Estimated by a model fitted to DFT

ML-estimated DFT-HSE06 run on c-indium oxide, Be-F pair (Be_In–F_i) finished: binding energy (isolated defects minus complex) for neutral pair from neutral constituents = 0.97 eV
ML-DFT-HSE06 run on HfO2 in Pca21, Si on O's site next to interstitial Fe (remark: shallow levels aren't counted) finished: (-2/-1) thermodynamic transition level above the valence band edge = 4.21 eV
ML-DFT-HSE06 run on wurtzite gallium nitride in P63mc, Mn-Na pair (Mn_i–Na_i) finished: binding energy (isolated defects minus complex) for neutral pair from neutral constituents = 0.28 eV
ML-DFT-HSE06 run on zinc-blende ZnSe in F-43m, interstitial Cl next to interstitial Fe finished: binding energy (isolated defects minus complex) for Cl_i^{•} + Fe_i^{•} -> (Cl_i-Fe_i)^{••} = 0.25 eV
surrogate DFT-HSE06 run on bulk 2H-tungsten diselenide in P63/mmc, As hopping between interstitial positions, 1- charge state finished: migration barrier = 1.13 eV
ML-DFT-HSE06 run on HfZrO4 (HZO) in Pc, Ca-Be pair (Ca_Hf–Be_i), an ordered alloy (remark: shallow levels aren't counted) finished: (0/+2) thermodynamic transition level above the valence band edge = 0.76 eV
ML-estimated DFT-HSE06 run on alpha-quartz silica in P3221, B-Be pair (B_Si–Be_i) finished: binding energy (isolated defects minus complex) for neutral pair from neutral constituents = 4.23 eV
ML-DFT-HSE06 run on 4H-silicon carbide, Cu-F pair (Cu_i–F_i) finished: binding energy (isolated defects minus complex) for Cu_i^{•} + F_i′ -> (Cu_i-F_i)^{×} = 0.92 eV
estimated DFT-HSE06 run on zinc blende boron arsenide, Sc-Y pair (Sc_B–Y_B) finished: binding energy (isolated defects minus complex) for Sc_B^{×} + Y_B^{×} -> (Sc_B-Y_B)^{×} = 0.09 eV
ML-predicted DFT-r2SCAN run on fluorite-type calcium fluoride in Fm-3m, In hopping between interstitial positions, 3+ charge state finished: migration barrier = 2.09 eV
surrogate DFT-HSE06 run on wurtzite AlN in P63mc, S on N's site next to interstitial Co finished: binding energy (isolated defects minus complex) for EF at midgap = -0.64 eV
surrogate DFT-r2SCAN run on diamond-cubic silicon in Fd-3m, Pt hopping between interstitial positions, 1+ charge state finished: migration barrier = 0.49 eV
surrogate DFT-HSE06 run on rutile TiO2 in P42/mnm, Ca on Ti's site next to Nb on Ti's site (remark: shallow levels aren't counted) finished: (-2/-1) thermodynamic transition level above the valence band edge = 3.24 eV
ML-estimated DFT-HSE06 run on cubic zinc sulfide, Hf-Zn pair (Hf_Zn–Zn_i) finished: binding energy (isolated defects minus complex) for Hf_Zn^{•} + Zn_i^{×} -> (Hf_Zn-Zn_i)^{•} = 0.82 eV
surrogate DFT-HSE06 run on β-gallium oxide, Ag-F pair (Ag_Ga–F_O) (remark: shallow levels aren't counted) finished: (0/+1) thermodynamic transition level above the valence band edge = 1.01 eV
ML-estimated DFT-HSE06 run on diamond-cubic germanium in Fd-3m, P-Te pair (P_Ge–Te_Ge) (remark: shallow levels aren't counted) finished: (+1/+2) thermodynamic transition level above the valence band edge = 0.15 eV